{"formula": "Sc8FeIn3 intermetallic", "sg": "P63mc", "xc": "ML-r2SCAN", "estimated Eg [eV]": 0.00}
{"formula": "potassium strontium thallium selenide KSr7TlSe10", "sg": "C2/m", "xc": "ML-r2SCAN+rVV10", "isotropic average of the lattice thermal conductivity tensor at 300 K without isotopic disorder (phonon Boltzmann equation, r2SCAN meta-GGA) [W/(m·K)]": 1.89}
{"formula": "ordered AgAlSe0.5S1.5", "sg": "C2", "case": "V_S^{×}, S-rich", "xc": "ML-r2SCAN", "E_form [eV]": 2.98}
{"formula": "ZnS2O6·6H2O", "sg": "P-1", "xc": "ML-r2SCAN", "estimated Eg [eV]": 5.76}